Estimated by a model fitted to DFT

estimated HSE06 run on ZB GaAs, nearest-neighbour configuration of substitutional Cu on the Ga site and Hf occupying one Ga site (remark: shallow levels aren't counted) finished: depth of the 0/-1 level below the CBM = 1.12 eV
surrogate HSE06 run on monoclinic HfO2, As on Hf's site next to La on Hf's site (remark: shallow levels aren't counted) finished: transition level below conduction band (0/-2) = 2.12 eV
ML-predicted HSE06 run on 4H-SiC, Ba_C-P_C pair (remark: shallow levels aren't counted) finished: energy of the 0/-1 transition below the conduction band bottom = 1.04 eV
estimated HSE06 run on hexagonal GaN, arsenic on the nitrogen site next to tantalum replacing a gallium atom (remark: shallow levels aren't counted) finished: E_C − ε(+1/0) = 0.38 eV
ML-predicted HSE06 run on C (Fd-3m), nearest-neighbour configuration of a single O atom replacing C and one Ni atom in an interstitial position (remark: shallow levels aren't counted) finished: charge transition level (+2/+1) below the conduction band minimum = 5.08 eV
ML-predicted HSE06 run on rutile TiO2, Ga on Ti's site next to N on O's site (remark: shallow levels aren't counted) finished: CBM-referenced depth of ε(+6/+4) = 2.71 eV
ML-estimated HSE06 run on bulk 2H-MoS2, complex of Na in place of one Mo atom and Re substituting for Mo (remark: shallow levels aren't counted) finished: transition level below conduction band (0/-1) = 1.18 eV
estimated HSE06 run on cubic BN, substitutional Ta on the B site with a single W atom replacing B as its nearest neighbour (remark: shallow levels aren't counted) finished: distance of the +5/+4 level below the conduction band = 5.14 eV
ML-predicted HSE06 run on α-quartz SiO2 (P3221), complex of substitutional Al on the Si sublattice and interstitial N (remark: shallow levels aren't counted) finished: energy of the -1/-2 transition below the conduction band bottom = 2.53 eV
ML-HSE06 run on wurtzite BeO, Ga substituting for O beside C substituting for O (remark: shallow levels aren't counted) finished: ε(+3/+2) measured down from the conduction band edge = 7.4 eV
ML-predicted HSE06 run on diamond-cubic Ge, complex of Mg occupying one Ge site and Al substituting for Ge at nearest-neighbour separation (remark: shallow levels aren't counted) finished: -1/-2 thermodynamic level below the CBM = 0.45 eV